compound; space group; functional; energy of formation [eV/atom]
Ag-Ir compound Ag2Ir; #225; ML-DFT (r2SCAN); 0.3